A fitted model's guesses (not first-principles results):

Ag(111)/CuAlO2(01−12) (delafossite type) interface by ML-r2SCAN+rVV10 (remark: this method failed a lab check) => W_sep 0.87 J/m2
Ta(110)/Si3N4(10−10) (β-silicon nitride structure) interface by ML-r2SCAN+rVV10 (remark: this method failed a lab check) => W_sep 3.72 J/m2
Sn(100)/CaF2(110) (fluorite type) interface by ML-r2SCAN+rVV10 (remark: this method failed a lab check) => W_sep 0.33 J/m2
Al(111) on Al-ended V2AlC(0001) (211 MAX structure) by ML-r2SCAN+rVV10 (remark: this method failed a lab check) => W_sep 2.24 J/m2